# Learned estimates of DFT results for materials that may not exist

K4Rb4Hg3PbF24 in P3m1
functional: ML-HSE06
estimated electronic band gap: 1.63 eV